Surrogate-model predictions

{"formula": "4H-SiC", "sg": "P63mc", "case": "Sc on Si's site next to vanadium (V, which isn't a vacancy) on C's site", "xc": "ML-predicted HSE", "E_bind (energy cost of separating the pair) for neutral defects [eV]": 2.46}